{"formula": "Y6Al3S14", "sg": "P3", "xc": "ML-DFT-r2SCAN", "isochoric specific heat at 298 K [J/(g K)]": 0.485}
{"formula": "Sr2MoO5", "sg": "C2/m, No. 12", "xc": "ML-r2SCAN+U+rVV10", "density [g/cm³]": 4.33}